Rough figures, taken from calculations and perturbed at random.

If you need the impurity segregation energy (interface minus bulk GaSb) for Se_Sb at the InAs/GaSb(001) interface (1.33 x 10^14 cm^-2), approximate HSE06 gives -0.3 eV.
The short answer is that the approximate r²SCAN impurity energy at the interface relative to the Ge interior for N substituting for Ge or Si at the Ge/Si(111) heterointerface (1.95 x 10^14 cm^-2) (remark: another sort of site lies lower) is -0.6 eV.
For the impurity segregation energy (interface minus bulk GaN) of Sb_N at the Al<sub>0.25</sub>Ga<sub>0.75</sub>N/GaN(0001) interface (0.71 x 10^14 cm^-2), approximate r²SCAN yields -0.04 eV.
Density functional theory with approximate HSE06 puts the impurity segregation energy (interface minus bulk In<sub>0.25</sub>Ga<sub>0.75</sub>As) for Sn substituting for Ga or In at the In<sub>0.25</sub>Ga<sub>0.75</sub>As/GaAs(001) interface (1.56 x 10^14 cm^-2) at about 0.1 eV.
The approximate r²SCAN value of the impurity energy at the interface relative to the Si interior for tellurium substituted for germanium or silicon at the interface of Si<sub>0.75</sub>Ge<sub>0.25</sub> grown on Si(001) (1.69 x 10^14 cm^-2) (remark: the alloy is an ordered stand-in) is 0.01 eV.
The approximate r²SCAN data give the impurity segregation energy (interface minus bulk AlAs) for Cl as an interstitial at the interface of AlAs on GaAs(001) (1.56×10¹⁴ per cm²) as 0.0 eV.
Approximate r²SCAN predicts the impurity segregation energy (interface minus bulk Al<sub>0.25</sub>Ga<sub>0.75</sub>N) for interstitial Cu at the Al<sub>0.25</sub>Ga<sub>0.75</sub>N/GaN(0001) interface (0.95 x 10^14 cm^-2) to be -0.1 eV.
For a system consisting of O in place of As at the interface of Al0.5Ga0.5As on GaAs(001) (1.56×10¹⁴ per cm²), the approximate r²SCAN impurity segregation energy (interface minus bulk Al<sub>0.5</sub>Ga<sub>0.5</sub>As) is about 0.0 eV.
With approximate r²SCAN, the impurity energy at the interface relative to the Si interior for Se_Ge or Se_Si at the interface between Si and the Si<sub>0.75</sub>Ge<sub>0.25</sub>(001) substrate (1.66 x 10^14 cm^-2) (remark: the alloy is an ordered stand-in) is about -0.03 eV.
Property: impurity segregation energy (interface minus bulk Si<sub>0.5</sub>Ge<sub>0.5</sub>); system: the fluorine interstitial defect at the interface formed by Si<sub>0.5</sub>Ge<sub>0.5</sub> on the (110) face of silicon (1.19 x 10^14 cm^-2) (remark: the alloy is an ordered stand-in); approximate HSE06 value: -0.01 eV.
For C in place of Ge or Si at the interface of Ge on Si(001) (0.84×10¹⁴ per cm²), the impurity energy at the interface relative to the Si interior at the approximate r²SCAN level of theory is 0.0 eV.
Approximate r²SCAN | Mg substituting for Al or Ga at the Al<sub>0.25</sub>Ga<sub>0.75</sub>N/GaN(0001) interface (2.85 x 10^14 cm^-2) | impurity segregation energy (interface minus bulk GaN) | 0.1 eV
[approximate r²SCAN] The impurity segregation energy (interface minus bulk GaN) for Sc substituting for Al or Ga at the Al<sub>0.25</sub>Ga<sub>0.75</sub>N/GaN(0001) interface (0.95 x 10^14 cm^-2) is about -0.04 eV.
In this work, the impurity segregation energy (interface minus bulk GaAs) for In substituting for Al or Ga at the AlAs/GaAs(001) interface (0.78 x 10^14 cm^-2) at the approximate r²SCAN level is about -0.1 eV.
